These calculated values have been blurred a little, so none is exact.

For the N–H complex (N_{O}–H_{i}) in sinoite (Si2N2O), the binding energy of the complex for N_{O}′ + H_{i}′ -> (N_{O}–H_{i})′′ (energy released on pairing) expected from approximate HSE06 hybrid DFT is about -0.76 eV.
Approximate r2SCAN meta-GGA binding energy of the complex for Ge_{Si}^× + Mg_{Si}′ -> (Ge_{Si}–Mg_{Si})′ (energy released on pairing) for the Ge–Mg complex (GeSi–MgSi) in alpha-quartz SiO2 (#154): about -0.08 eV.
The short answer is that the approximate HSE06 hybrid DFT binding energy of the complex for Mg_{Si}′′ + Na_{i}^• -> (Mg_{Si}–Na_{i})′ (energy released on pairing) for Mg on Si's site next to interstitial Na in alpha-quartz SiO2 (P3221) is 2.35 eV.
Density functional theory with approximate HSE06 hybrid DFT puts the binding energy of the complex for EF = Ev + Eg/2 (energy released on pairing) for S on P's site next to S on P's site in zinc-blende InP (F-43m) at about -0.09 eV.
For the Mg–Mg complex (MgIn–MgIn) in bixbyite In2O3 (#206) (remark: the host may rearrange around Mg_In–Mg_In(+1); the host may rearrange around Mg_In(+1)), the binding energy of the complex for Mg_{In}^× + Mg_{In}^• -> (Mg_{In}–Mg_{In})^• (energy released on pairing) at the approximate r2SCAN meta-GGA level of theory is about 0.8 eV.
The entry for the In–vacancy complex (InGa–VGa) in beta-Ga2O3 (#12) (remark: In_Ga–v_Ga can rearrange into a lower defect; the host may rearrange around v_Ga(-2); v_Ga can rearrange into a lower defect) records the approximate HSE06 hybrid DFT binding energy of the complex for In_{Ga}^× + V_{Ga}′′ -> (In_{Ga}–V_{Ga})′′ (energy released on pairing) as 0.0 eV.
